A fitted model's guesses for real and hypothetical materials

[ML-HSE06] Cs15Mo2Se8Cl8 (C2/m): predicted minimum direct energy gap = 0.94 eV
[ML-r²SCAN] InPt₂Ti₂Sb (I-42d): predicted minimum direct energy gap = 0.92 eV
[ML-r2SCAN+rVV10] C₂H₁₀Cl₄CuN₂ (P2₁/c): predicted minimum direct energy gap = 1.08 eV
[ML-HSE06] IrBiCa₂O₆ (R-3): predicted minimum direct energy gap = 1.13 eV